| Compound | Space group | Theory | Estimated energy band gap [eV] |
|---|---|---|---|
| ScGeO2Cl2 | Pmm2 | ML-HSE06 | 3.58 |
| WTeSe | Cm | ML-HSE06 | 1.20 |
| ZnBeSeI2 | Cm | ML-HSE06 | 3.66 |
| Ba2PF | R-3m | ML-HSE06 | 1.72 |
| BiCsCl6 | C2/m | ML-HSE06 | 2.58 |
| YCu6Ga6 | Immm | ML-HSE06 | 0.00 |
| TlYLaCsF8 | C2 | ML-HSE06 | 6.27 |
| Nb4TiBa3O15 | Pc | ML-HSE06 | 3.72 |